According to ML-r²SCAN with HSE06 band edges, a Ca-on-H antisite in hexahydroborite (Ca[B(OH)4]2·2H2O) (defect formation energy minimized over growth conditions) (remark: further charges may be stable) has a midgap formation energy of 2.2 eV. At the ML model of the study of a defect (r²SCAN, against HSE06's band edges, with one trapped carrier's self-interaction removed) level, substitutional Zn on the Si site in BeSiAsP (Cc, No. 9) (remark: further charges may be stable) shows a mid-gap defect formation energy in the most favourable chemical-potential limit of 0.9 eV. At the ML-r²SCAN with HSE06 band edges level, substitutional Zr on the Ta site in fergusonite-type TaSmO4 (defect formation energy minimized over growth conditions) (remark: further charges may be stable) shows a midgap formation energy of -0.3 eV. According to ML-r²SCAN+rVV10 with HSE06 band edges, an interstitial H atom in Sc2GeTe4 (C2/m, No. 12) (defect formation energy minimized over growth conditions) (remark: further charges may be stable) has a midgap formation energy of 1.5 eV. At the ML-r²SCAN with HSE06 band edges level, a Hf-on-F antisite in HfRbNOF6 (P3m1, No. 156) (defect formation energy minimized over growth conditions) (remark: further charges may be stable) shows a midgap formation energy of 5.2 eV. At the ML model of the study of a defect (r²SCAN, against HSE06's band edges) level, substitutional P on the S site in ZnSr2S3 (Cc, No. 9) (remark: further charges may be stable) shows a mid-gap defect formation energy in the most favourable chemical-potential limit of 1.1 eV. At the ML-r²SCAN with HSE06 band edges level, Bi on Ti's site in Bi4Ti3Te12 (Pc) (in the growth that favours it most) (remark: further charges may be stable) shows a midgap formation energy of 0.6 eV. According to ML-r²SCAN with HSE06 band edges, substitutional Mg on the Na site in BaNaAsTe3 (P-3, No. 147) (defect formation energy minimized over growth conditions) (remark: further charges may be stable) has a midgap formation energy of 0.6 eV.